Machine-learning estimates, not calculations

an Al$_3$Sc(111)/rock salt-type TiC(001) stack was studied in estimated r²SCAN+rVV10 (remark: this method has passed no lab check, and failed one on pairs that react), where its work of separation equals 2.3 J/m². Within estimated r²SCAN+rVV10, hexagonal TiB$_2$(10-11) on hexagonal InGaO$_3$(0001) (remark: this method failed a lab check: work of separation) is found to have a work of separation of 2.1 J/m². Within estimated r²SCAN+rVV10, P3121 IrGe4(0001) on P63mc GaN(0001)A (remark: this method failed a lab check: work of separation) is found to have a work of separation of 3.3 J/m². Pnnm Pd2B(010) on Fm-3m SrS(100) was studied in estimated r²SCAN+rVV10 (remark: this method failed a lab check: work of separation), where its work of separation equals 1.1 J/m².